Surrogate-model predictions

W on Ga's site next to interstitial Cl in β-Ga2O3 (space group C2/m) was studied in ML-estimated DFT-HSE06, where its binding energy Eb ((W_Ga–Cl_i)^{•} formed from W_Ga^{•} + Cl_i^{×}, positive means attraction) equals 0.54 eV.
Interstitial C next to interstitial F in monoclinic HfO2 (space group P21/c) was studied in ML-DFT-HSE06, where its binding energy Eb ((C_i–F_i)^{•••} formed from C_i^{••••} + F_i′, positive means attraction) equals 1.56 eV.
The complex formed by H in an interstitial position and Si-site Mn in beta-trisilicon tetranitride (space group P6_3/m, hexagonal) was studied in surrogate DFT-HSE06, where its binding energy Eb ((Mn_Si–H_i)′′′ formed from Mn_Si′′ + H_i′, positive means attraction) equals -0.68 eV.
Within surrogate DFT-HSE06, the complex formed by vanadium in an interstitial position and Al-site Hf in alpha-aluminum(III) oxide (remark: shallow levels aren't counted) is found to have a transition level ε(−/0) measured from the VBM of 7.04 eV.
Within ML-DFT-HSE06, the complex formed by Ga-site Na and Ga-site Cd in gallium(III) antimonide-I (remark: shallow levels aren't counted) is found to have a transition level ε(2−/−) measured from the VBM of 0.29 eV.
Within ML-predicted DFT-HSE06, C on N's site next to interstitial N in wurtzite GaN (space group P63mc) is found to have a binding energy Eb ((C_N–N_i)′ formed from C_N′ + N_i^{×}, positive means attraction) of 0.4 eV.
The complex formed by O-site Te and O-site N in zircon-type ZrSiO4 was studied in ML-predicted DFT-HSE06 (remark: shallow levels aren't counted), where its transition level ε(2+/3+) measured from the VBM equals 1.46 eV.
C on Si's site next to Li on Si's site in Si2N2O (space group Cmc21) was studied in ML-DFT-HSE06 (remark: shallow levels aren't counted), where its transition level ε(−/0) measured from the VBM equals 1.51 eV.
Within surrogate DFT-HSE06, As on Zr's site next to interstitial Fe in monoclinic ZrO2 (space group P21/c) is found to have a binding energy Eb (neutral pair from neutral constituents, positive means attraction) of 1.8 eV.
Within ML-estimated DFT-r2SCAN, Se hopping between interstitial positions in titanium(IV) oxide (space group P4_2/mnm, tetragonal) (rutile, 4+ charge state) is found to have a migration barrier of 1.41 eV.
Within surrogate DFT-HSE06, the complex formed by Zr-site Ti and Hf-site Ta in ordered Hf0.5Zr0.5O2 (space group Pc, monoclinic) (alloy in an ordered configuration) (remark: shallow levels aren't counted) is found to have a transition level ε(5−/4−) measured from the VBM of 5.57 eV.
Cl on O's site next to Sb on Sn's site in rutile SnO2 (space group P42/mnm) was studied in ML-predicted DFT-HSE06, where its binding energy Eb (neutral pair from neutral constituents, positive means attraction) equals -0.61 eV.
Within ML-predicted DFT-HSE06, Sc on Al's site next to interstitial Li in wurtzite AlN (space group P63mc) (remark: shallow levels aren't counted) is found to have a transition level ε(−/+) measured down from the CBM of 0.42 eV.
The complex formed by O-site N and Y-site La in cubic yttrium sesquioxide (space group Ia-3, cubic) was studied in ML-estimated DFT-HSE06, where its binding energy Eb ((La_Y–N_O)^{••} formed from La_Y^{×} + N_O^{••}, positive means attraction) equals 0.21 eV.
The complex formed by Si-site Nb and Si-site Cu in low quartz (silicon(IV) oxide) was studied in ML-DFT-HSE06 (remark: shallow levels aren't counted), where its transition level ε(3−/2−) measured from the VBM equals 6.95 eV.
Within estimated DFT-HSE06, Si hopping between interstitial positions in zinc telluride (space group F-43m, cubic) (zinc-blende, 4+ charge state) is found to have a migration barrier of 1.38 eV.
The complex formed by Mg-site Hf and O-site Cl in periclase (magnesium monoxide) was studied in surrogate DFT-HSE06, where its binding energy Eb (neutral pair from neutral constituents, positive means attraction) equals 0.54 eV.
Within ML-estimated DFT-HSE06, the complex formed by a native Si interstitial and Ge-site B in zinc-blende Si0.5Ge0.5 (alloy in an ordered configuration) is found to have a binding energy Eb ((B_Ge–Si_i)^{•} formed from B_Ge′ + Si_i^{••}, positive means attraction) of 1.28 eV.
Within ML-estimated DFT-HSE06, the complex formed by a native Se interstitial and W-site Lu in 2H-tungsten(IV) selenide is found to have a binding energy Eb (neutral pair from neutral constituents, positive means attraction) of 0.5 eV.
The complex formed by Hf-site Zn and Hf-site Cd in hafnium(IV) silicate (space group I4_1/amd, tetragonal) was studied in estimated DFT-HSE06, where its binding energy Eb (neutral pair from neutral constituents, positive means attraction) equals 0.65 eV.
Within ML-predicted DFT-HSE06, the complex formed by Te-site P and Te-site I in cubic cadmium(II) telluride is found to have a binding energy Eb (neutral pair from neutral constituents, positive means attraction) of 1.89 eV.
The complex formed by N in an interstitial position and O-site P in zincite (zinc monoxide) was studied in estimated DFT-HSE06 (remark: shallow levels aren't counted), where its transition level ε(0/+) measured from the VBM equals 1.49 eV.
Ti hopping between interstitial positions in beryllium monoxide (space group P6_3mc, hexagonal) (wurtzite, 4+ charge state) was studied in ML-DFT-HSE06, where its migration barrier equals 2.46 eV.
Interstitial F next to interstitial Na in diamond-cubic Ge (space group Fd-3m) was studied in ML-predicted DFT-HSE06, where its binding energy Eb (neutral pair from neutral constituents, positive means attraction) equals 1.28 eV.